Output of a DFT surrogate for materials that may not exist (not calculations)

[ML-DD-RSH-CAM] LuVO₄ (space group I4₁/amd, #141), molybdenum dopant on a vanadium site (remark: further charges may be stable): trap level Et − Ev (+/0) = 4.5 eV
[ML-r²SCAN] CrRh5Pt2 (space group I4/mmm): plasma frequency = 6.4 eV